Estimates for ideal, clean interfaces

Crystal  Functional  Work of separation [J/m²]
I-4 InPS4(100) on F-43m InP(100)  ML-predicted r²SCAN+rVV10  1.25